Machine-learning estimates, not calculations

We ran estimated HSE06 on one Ba atom in place of a host Hf atom and Br substituting for O side by side in ferroelectric orthorhombic HfO2 and found that its equilibrium binding energy at the conduction band's bottom is 0.64 eV.
When F occupying one O site as a nearest neighbour of the Ga-on-Zr substitution in Hf0.5Zr0.5O2 in hafnia's polar orthorhombic form, with Hf and Zr in alternate (001) planes is calculated with ML-estimated HSE06, the binding energy (attraction positive) for F_O(-1) + Ga_Zr(-1) → F_O–Ga_Zr(-2) is 1.03 eV.
We ran surrogate HSE06 on the Hf_Mg substitutional defect with Cu on the Mg sublattice as its nearest neighbour in MgO (Fm-3m) and found that its stabilization energy of the pair in Cu_Mg(-1) + Hf_Mg(0) → Cu_Mg–Hf_Mg(-1) is 0.54 eV.
We ran ML-estimated HSE06 on the Br_O substitutional defect directly beside As on the Ga sublattice in beta-Ga2O3 (C2/m) and found that its E_B (neutral) is 0.22 eV.
When the As_O-Sr_In pair in bixbyite In2O3 is calculated with estimated HSE06, the complex binding energy, As_O(0) + Sr_In(-1) → As_O–Sr_In(-1) is 0.08 eV.
When a nearest-neighbor pair of Sn on the Ge site and N substituting for O in rutile GeO2 is calculated with surrogate HSE06, the binding energy of the neutral pair is -0.12 eV.
We ran ML-predicted HSE06 on zinc on the gallium site beside a S_Sb substitution in zinc-blende GaSb and found that its fixed-charge binding energy for S_Sb(+1) + Zn_Ga(-1) → S_Sb–Zn_Ga(0) is 0.51 eV.
When C on the As site next to P substituting for As in In0.5Ga0.5As, with In and Ga in alternate (001) planes (the real alloy is mostly random) is calculated with surrogate HSE06, the energy gain upon C_As(-1) + P_As(0) → C_As–P_As(-1) is -0.02 eV.
We ran surrogate HSE06 on an Ag_Si substitution paired with a Li interstitial in silicon and found that its binding energy (attraction positive) for Ag_Si(0) + Li_i(+1) → Ag_Si–Li_i(+1) is 0.42 eV.
We ran surrogate HSE06 on the B_Si-Co_i pair in 3C-SiC and found that its energy lowering upon pairing, B_Si(-1) + Co_i(+1) → B_Si–Co_i(0) is 1.29 eV.
We ran ML-estimated HSE06 on a nearest-neighbor pair of a potassium interstitial and silicon substituting for aluminum in wurtzite AlN and found that its fixed-charge binding energy (q = 0) is 1.45 eV.
We ran ML-predicted HSE06 on Sr at a Ga site beside P on the Ga site in zinc-blende GaAs (F-43m) and found that its fixed-charge binding energy for P_Ga(0) + Sr_Ga(-1) → P_Ga–Sr_Ga(-1) is 0.44 eV.
We ran estimated HSE06 on a nearest-neighbor pair of a Mo_Zr substitution and calcium substituting for zirconium in monoclinic ZrO2 and found that its pair binding energy (Ca_Zr(-2) + Mo_Zr(0) → Ca_Zr–Mo_Zr(-2)) is 0.14 eV.
When the 1NN complex of Br on the N sublattice with the O-on-N substitution in cubic BN is calculated with ML-estimated HSE06, the fixed-charge binding energy for Br_N(+2) + O_N(+1) → Br_N–O_N(+3) is -1.42 eV.
We ran ML-HSE06 on the nearest-neighbour pair of the O vacancy and P occupying one O site in α-quartz SiO2 and found that its binding energy (positive if they attract) (P_O(0) + v_O(+2) → P_O–v_O(+2)) is 1.57 eV.
When a complex of Li on the Zn site and a Cl atom at an interstitial site in wurtzite ZnO is calculated with ML-HSE06, the charge-conserving binding energy for Li_Zn(-1) + Cl_i(+1) → Li_Zn–Cl_i(0) is 1.14 eV.
We ran ML-predicted HSE06 on the first-neighbour pair formed by a single C atom replacing Si and S on the Si sublattice in zinc-blende SiGe (F-43m) (an ordered alloy) and found that its binding energy (positive if they attract) (between neutral defects) is 0.24 eV.
When a complex of a single Co interstitial and a single Pt atom replacing Ge at nearest-neighbour separation in α-Ge is calculated with surrogate HSE06, the binding energy of the complex formed via Pt_Ge(0) + Co_i(+1) → Pt_Ge–Co_i(+1) is 0.53 eV.
We ran ML-HSE06 on F on O's site next to interstitial Fe in HfSiO4 (I41/amd) and found that its fixed-charge binding energy for F_O(+1) + Fe_i(0) → F_O–Fe_i(+1) is 0.51 eV.
We ran ML-HSE06 on a single Sr atom replacing Ga in the first coordination shell of the Zn-on-Ga substitution in wurtzite GaN and found that its pair binding energy at total charge -2 is -0.41 eV.
When Si replacing an O atom beside a Li atom occupying an Al site in alpha-Al2O3 (R-3c) is calculated with ML-estimated HSE06, the complex binding energy with E_F at the conduction band's bottom is -1.1 eV.
We ran estimated HSE06 on a complex of substitutional Ga on the Zn site and a single Hf atom replacing Ga at nearest-neighbour separation in InGaZnO4 (P2/m) (an ordered alloy) and found that its energy lowering upon pairing, Ga_Zn(+1) + Hf_Ga(+1) → Ga_Zn–Hf_Ga(+2) is -0.28 eV.
When the S_O substitutional defect in the first coordination shell of interstitial Cl in hexagonal La2O3 is calculated with surrogate HSE06, the binding energy of the +1 complex is 0.73 eV.